Na3LaCl6 (P2_1/c, No. 14) by ML-r2SCAN + spin-orbit coupling -> CB spin-splitting coefficient α 0.0000 eV Å
KAuBr4 (C2/c) by ML-r2SCAN + spin-orbit coupling -> CB spin-splitting coefficient α 0.0000 eV Å